Estimates, from a fitted model

Table. ML-estimated Vickers hardness H_V [gigapascals].
Li4MgSO6 | 3.23
La0.96Y0.04O0.94 (Fm-3m) | 5.7
NiAsFe | 3.96
Ce3Al4Ge6 | 4.06
ErMn2Si1.7Sn0.3 | 5.5
Fe2CdB2 | 8.3
B3.99K0.01N | 36.1
NaPTe | 1.66
Lu3B2 (P4/mbm) | 5.7
Ag3BiS3 | 1.04
Al4Cr3 | 5.2
Nb1.4Co0.6Si2Tb | 9.8
Na1.98Ga0.02Zn0.88Fe0.12SnTe4 (I-4) | 1.07
LaSe3 | 1.92
Cd5Sn2Ge3P10 | 6.0
Sr2CdIn3Sn4 | 1.68
MnCrNi | 3.57
CNb0.3Zr0.7 | 27.6
CrBrCu2 | 1.88
PbSc2Se2O2 | 3.44
ZrCuRh2 | 5.1
Ir2CuB2 | 10.2
CuHgS3As | 1.45
Nd0.2Er0.8PO4 | 7.3